Surrogate-model predictions

ML-predicted HSE06 predicts that As on Si's site next to interstitial Na in silicon (remark: shallow levels aren't counted) has a transition level below conduction band (+2/0) of 0.27 eV.

estimated HSE06 gives Al replacing a Si atom next to a H interstitial in quartz (SiO2) (P3221) (remark: shallow levels aren't counted) a distance of the +1/0 level below the conduction band of 7.63 eV.

surrogate HSE06 gives a single Ag atom replacing C as a nearest neighbour of Si on the C sublattice in diamond (remark: shallow levels aren't counted) a CBM-referenced depth of ε(-2/-3) of 0.08 eV.

ML-predicted HSE06 predicts that B on the C sublattice as a nearest neighbour of substitutional Mg on the Si site in 4H-SiC (remark: shallow levels aren't counted) has a transition level below conduction band (+1/0) of 2.71 eV.

ML-predicted HSE06 gives Cd on the W site paired with In at a W site in 2H-WS2 (P63/mmc) (remark: shallow levels aren't counted) a transition level below conduction band (-2/-3) of 0.39 eV.

estimated HSE06 predicts that a complex of a Be_Al substitution and Cl on the O site in α-Al2O3 (remark: shallow levels aren't counted) has a depth of the +3/+2 level below the CBM of 8.07 eV.

surrogate HSE06 predicts that the Cu_B-Be_i pair in c-BN (remark: shallow levels aren't counted) has a distance of the -1/-2 level below the conduction band of 0.05 eV.

surrogate HSE06 gives interstitial C as a nearest neighbour of the Mn_i defect in monoclinic ZrO2 (P21/c) (remark: shallow levels aren't counted) a charge transition level (0/-1) below the conduction band minimum of 1.8 eV.

surrogate HSE06 gives the 1NN complex of one S atom in place of a host O atom with one O atom in an interstitial position in beta-Ga2O3 (C2/m) (remark: shallow levels aren't counted) a CBM-referenced depth of ε(0/-2) of 0.84 eV.

estimated HSE06 gives the Al_Ge-S_O complex in alpha-quartz GeO2 (P3121) (remark: shallow levels aren't counted) a depth of the +4/+3 level below the CBM of 5.16 eV.

ML-predicted HSE06 predicts that the Li interstitial and substitutional Si on the N site on neighbouring sites in beta-Si3N4 (remark: shallow levels aren't counted) has a transition level below conduction band (+2/0) of 3.38 eV.

estimated HSE06 gives substitutional S on the P sublattice paired with Ta in place of one Ga atom in zinc-blende GaP (remark: shallow levels aren't counted) a +1/0 level below the conduction band minimum of 0.46 eV.

ML-HSE06 gives a lithium atom at an interstitial site beside titanium replacing a gallium atom in zinc-blende GaAs (remark: shallow levels aren't counted) a distance of the +2/+1 level below the conduction band of 1.01 eV.

ML-estimated HSE06 predicts that La incorporated on the Al sublattice next to a vanadium interstitial in AlN (aluminum nitride) (remark: shallow levels aren't counted) has a charge-state transition level (3+/2+) under the CBM of 4.01 eV.

ML-HSE06 predicts that the B_Al-Nb_La pair in rhombohedral LaAlO3 (R-3c) (remark: shallow levels aren't counted) has an energy of the +2/+1 transition below the conduction band bottom of 2.12 eV.

ML-estimated HSE06 predicts that one Y atom in place of a host Ga atom and a single Ga vacancy side by side in hexagonal GaN (remark: shallow levels aren't counted) has a 0/-1 level below the conduction band minimum of 1.74 eV.